Estimated by a model fitted to DFT

crystal	symmetry	system	method	remark	result
bulk 2H-WSe2	-	Ge_W substitution beside a B atom occupying a W site	ML-estimated HSE06	-	neutral-state association energy 0.23 eV
zinc-blende SiGe	-	nitrogen atom occupying a silicon site paired with a fluorine interstitial, an ordered alloy	ML-predicted HSE06	-	reaction energy gain for N_Si(+1) + F_i(-1) → N_Si–F_i(0) 1 eV
zinc-blende BAs	-	F on As's site next to Mg on B's site	ML-predicted HSE06	shallow levels aren't counted	transition level below conduction band (+1/0) 1.08 eV
wurtzite GaN	P63mc	first-neighbour pair formed by Br at a site normally held by N and W at a site normally held by Ga	ML-HSE06	-	neutral binding energy 0.9 eV
diamond (C)	-	Na interstitial and the Ni_i defect side by side	ML-predicted HSE06	-	neutral binding energy 2.54 eV
SiO2	P3221	migration of interstitial bismuth, α-quartz, charge +1	surrogate r2SCAN	-	energy barrier for diffusion (excluding formation) 0.51 eV
o-HfO2	Pca21	interstitial Ni atom as a nearest neighbour of a single F atom replacing O	surrogate HSE06	-	binding energy (positive if they attract) (F_O(+1) + Ni_i(-1) → F_O–Ni_i(0)) 0.49 eV
β-Si3N4	-	B_Si-V_Si complex	ML-HSE06	shallow levels aren't counted	transition level for -3/-4 relative to the VBM 3.55 eV
CaF2	Fm-3m	migration of interstitial In, fluorite-type, charge +3	surrogate r2SCAN	-	migration barrier 2.09 eV
3C-SiC	-	vacancy-mediated As_C (V_C partner) with charge -2	ML-estimated HSE06	-	migration barrier 4.1 eV
β-Ga2O3	C2/m	As at a site normally held by O adjacent to Li occupying one Ga site	ML-estimated HSE06	-	binding energy (positive if they attract) (As_O(+3) + Li_Ga(-2) → As_O–Li_Ga(+1)) 3.74 eV
cubic AlAs	-	N on As's site next to N on As's site	estimated HSE06	-	binding energy (Fermi level at the valence band's top) -0.22 eV
hexagonal La2O3	P-3m1	empty O lattice site and La at a site normally held by O on neighbouring sites	estimated HSE06	shallow levels aren't counted	transition level above valence band (+8/+7) 0.21 eV
zinc-blende GaP	-	one C atom in place of a host P atom adjacent to interstitial Ni	surrogate HSE06	-	binding energy for all-neutral constituents 1.28 eV
zinc-blende GaAs	-	Al_Ga-O_As complex	ML-predicted HSE06	-	neutral-state association energy 0.45 eV
C-type Sc2O3	-	S on O's site next to interstitial Co	ML-estimated HSE06	-	complex binding energy for total charge +2 0.33 eV